| crystal | symmetry | theory | formation enthalpy [eV per atom] |
|---|---|---|---|
| Ti6IrAl | Amm2 | ML-r2SCAN meta-GGA | -0.39 |
| Rb3KPbO4 | #14 | ML-r2SCAN meta-GGA | -1.38 |
| Fe2MoO6 | #41 | ML-r2SCAN meta-GGA | -1.77 |
| Zn2CoI6 | #72 | ML-r2SCAN+U+rVV10 | -0.53 |